Machine-learning estimates, not calculations

compound  theory  remark  work of separation [J/m²]
NaF(100) deposited on Na2Se(110)  ML-r2SCAN+rVV10  -  0.35
P-3m1 Mg3Sb2(01-11) on P42/mnm TiO2(101)  ML-r2SCAN+rVV10  -  0.46
MnSb(10-10) deposited on CaSe(100)  ML-r2SCAN+rVV10  this method failed a lab check: work of separation  0.36
Sc5Ge3(10-10) deposited on Ac(110)  ML-r2SCAN+rVV10  -  1.74
PtAl(111) deposited on Cu(100)  ML-r2SCAN+rVV10  -  3.2
R-3m CuCrO2(1-102) on R-3m TlBiS2(0001)  ML-r2SCAN+rVV10  -  0.4
Tm(0001) deposited on NbBO4(110)  ML-r2SCAN+rVV10  this method failed a lab check: work of separation  3.21
Fm-3m MgO(100) on Cmce KO(010)  ML-r2SCAN+rVV10  -  0.37
Pnma TiB(101) on Fm-3m Cs2PbCl6(100)  ML-r2SCAN+rVV10  this method failed a lab check: work of separation  1.33
AgScO2(0001) deposited on 4H SiC(11-20)  ML-r2SCAN+rVV10  -  1.83
Y(0001)/IrO2(110) (rutile structure) interface  ML-r2SCAN+rVV10  this method has passed no lab check, and failed one on pairs that react  5.93
Hf3Si2(100) deposited on Ta3I7(001)  ML-r2SCAN+rVV10  this method failed a lab check: work of separation  0.98